These calculated values have been blurred a little, so none is exact

approximate r²SCAN run on bixbyite Sc2O3, interstitial W (W_i) diffusion, 6+ charge state (remark: r2SCAN's barrier changed by -1.05 eV from the smaller supercell to the larger, so it may not be converged in the cell's size; In r2SCAN a form with the displaced host atom further from the guest, or the host further rearranged, lies up to 1.3 eV below the lowest compact form) finished: migration barrier for 3D diffusion = 2.99 eV